These calculated values have been blurred a little, so none is exact

Task: estimate the approximate HSE06 result for a complex of substitutional Cl on the C sublattice and Si substituting for C in 4H-SiC.
Answer: binding energy (positive if they attract) (Cl_C(-1) + Si_C(0) → Cl_C–Si_C(-1)) -0.28 eV